This document contains no calculations or measurements, only machine-learned estimates of what each named method would give. Some random noise has been added.

Our ML-r²SCAN estimate of the interface segregation energy (lowest-energy interface site minus semiconductor bulk site) for the Ag_i defect at the plane of contact between PdSi and Si(110) (remark: an idealized interface) is -1.8 eV.
Estimated vacancy-dopant cluster binding energy (amount by which the neutral cluster lies below all its isolated neutral parts) for a monovacancy with three Se and one Si substituted in its first shell in Ge (ML-HSE06): 6.68 eV.
In the case of the Ca_Si–Na_i complex in silicon-I, the binding energy (neutral pair from neutral constituents, positive means attraction) from ML-HSE06 is 2.2 eV.
With exchange and correlation described by ML-HSE06, the binding energy (positive if they attract) (between neutral defects) for Cl on a lattice site adjacent to Cr on a lattice site in diamond cubic Si (Fd$\bar{3}$m, cubic) is 2.1 eV.
The ML-HSE06 value of the E_bind for neutral pair from neutral constituents (energy cost of separating the pair) for a Ta interstitial next to a substitutional Te impurity at the O site in InGaZnO4 (P2/m, ordered alloy structure) is -0.6 eV.
The short answer is that the ML-HSE06 binding energy E_b (positive means attraction) for neutral defects for a vanadium interstitial defect neighboring a Ru interstitial defect in germanium is 1.56 eV.
In the ML-HSE06 description of the defect in diamond cubic Si (Fd-3m) made by adding an extra vanadium atom between lattice sites to a vacancy with four B on neighbouring lattice sites, the sequential binding energy (energy with which the preformed neutral cluster holds one further neutral interstitial) is 3.2 eV.
Entry for substitutional Be on the Ge site at the buried interface of Ti2Pd-covered Ge(111) (remark: an idealized interface): ML-r²SCAN solute segregation energy (energy with the dopant at its preferred interface site less that with it in the semiconductor) = -0.50 eV.
Method: ML-r²SCAN; property: interfacial segregation energy (energy at the preferred interface site, taking the semiconductor interior as zero); structure: the Zn_Si substitutional defect placed at the NbPtSi (relaxed from COD 1522281)-on-Si(001) interface (remark: an idealized interface); value: -1.7 eV.
With the ML-HSE06 functional, the Eb for neutral pair from neutral constituents (> 0 is attractive) for a pair made of Br on the O site and an interstitial Ta atom in bixbyite diindium trioxide (#206) works out to -1.5 eV.
Here the interstitial-to-cluster binding energy for the defect in diamond cubic silicon made by adding an extra B atom between lattice sites to a vacancy decorated with four P on adjacent substitutional sites (remark: all defects neutral) is given by ML-HSE06 as about 3.6 eV.
If ML-r2SCAN+rVV10 is used for Re(0001) deposited over N at 6.1 atoms per nm² on Pb-terminated tetragonal perovskite-type PbTiO3(100) (remark: this method failed a lab check: a work of adhesion's change between two substrates), the resulting relaxed separation work is about 0.8 J/m².
The predicted best-site segregation energy (interface minus semiconductor interior) for Cl at an interstitial site at the interface between Nb (bcc) and Ge(001) (remark: an idealized interface), using ML-r²SCAN, is -3.1 eV.
Turning to a palladium–beryllium defect pair (PdSi–BeSi) in Si, the ML-HSE06 E_b for neutral defects (isolated defects minus complex) amounts to 1.3 eV.
For a single P atom replacing Ge at the interface of Ge(111) with an overlayer of Au (fcc) (remark: an idealized interface), the ML-r²SCAN bulk-to-interface transfer energy (dopant energy at the best interface site minus that in the semiconductor) is -1.2 eV.
For a system consisting of the Ga2CV complex in Si, the ML-HSE06 overall cluster binding energy (all species neutral, positive when more stable than the fully separated parts) is 3.1 eV.
Note that the ML-r²SCAN segregation energy (dopant energy at the best interface site minus that inside the semiconductor) for Ti at an interstitial site located at the SiGe(001)/PdTe boundary (remark: an idealized interface) is -2.3 eV.
